Values estimated by a neural network for known or invented materials

When monolayer GeS supported on TaSe2 is calculated with ML-r²SCAN+rVV10, the unrelaxed interfacial cleavage energy is 0.33 J m-2.